Estimates for ideal, clean interfaces

| crystal | functional | remark | work of separation [J/m²] |
|---|---|---|---|
| WSi2(001) grown on Ta2Ni(101) | ML-predicted r2SCAN+rVV10 | - | 5.15 |
| MgAl2O4(110) grown on TiNiSn(110) | ML-predicted r2SCAN+rVV10 | - | 2.11 |
| AlInP2(100) [zincblende (110)] grown on Nb2Se9(001) | ML-predicted r2SCAN+rVV10 | - | 0.46 |
| C2/m CuAl(001) on Fddd RuAl2(001) | ML-predicted r2SCAN+rVV10 | this method failed a lab check: work of separation | 2.78 |
| PrCd(100) grown on LiZn(111) | ML-predicted r2SCAN+rVV10 | - | 1.5 |
| LaGa2(10-11) grown on Mg(0001) | ML-predicted r2SCAN+rVV10 | - | 1.48 |
| AgInSe2(110) grown on trigonal GeO2(01-11) | ML-predicted r2SCAN+rVV10 | - | 1.19 |
| ErAs(100) grown on Au(111) | ML-predicted r2SCAN+rVV10 | - | 1.7 |
| Sb(0001) grown on Tm2O2S(0001) | ML-predicted r2SCAN+rVV10 | this method failed a lab check: work of separation | 0.38 |
| Nb5Si3(110) grown on RbAu(110) | ML-predicted r2SCAN+rVV10 | this method failed a lab check: work of separation | 1.51 |
| AuSn4(001) grown on YZn(111) | ML-predicted r2SCAN+rVV10 | - | 2.59 |
| CoAl(110) grown on Ta2Ni(211) | ML-predicted r2SCAN+rVV10 | - | 4.48 |